| compound | functional | remark | material density [g/cm³] |
|---|---|---|---|
| non-crystalline As4Se43S53 | ML-r2SCAN+rVV10 | a learned potential made the glass | 3.06 |
| non-crystalline 32.3Ta2O5-46.2SnO2-21.5Al2O3 (mol%) | ML-r2SCAN+rVV10 | a learned potential made the glass | 6.49 |
| amorphous Nb49Zr44B7 | ML-DFT (r2SCAN) | a learned potential made the glass | 7.24 |
| non-crystalline 38.7Ta2O5-22.6Bi2O3-38.7PbO (mol%) | ML-r2SCAN+rVV10 | a learned potential made the glass | 8.21 |
| non-crystalline 36.1Bi2O3-44.9ZrO2-19BaO (mol%) | ML-r2SCAN+rVV10 | a learned potential made the glass | 6.89 |
| non-crystalline 79SiO2-12ZnO-9CaO (mol%) | ML-r2SCAN+rVV10 | a learned potential made the glass | 2.56 |
| amorphous Hf64La25Zr11 oxynitride with 20% N | ML-r2SCAN+rVV10 | a learned potential made the glass | 8.26 |
| amorphous Nb82Lu18 oxynitride with 44% N | ML-r2SCAN+rVV10 | a learned potential made the glass | 5.85 |
| amorphous Si84Zr13Mo3 oxynitride with 46% N | ML-r2SCAN+rVV10 | a learned potential made the glass | 3.19 |
| amorphous K46Si46Ba8 oxynitride with 74% N | ML-r2SCAN+rVV10 | a learned potential made the glass | 3.18 |
| non-crystalline B73Ta20La7 | ML-DFT (r2SCAN) | a learned potential made the glass | 8.51 |
| non-crystalline Ge16Sb9As5Se70 | ML-r2SCAN+rVV10 | a learned potential made the glass | 4.42 |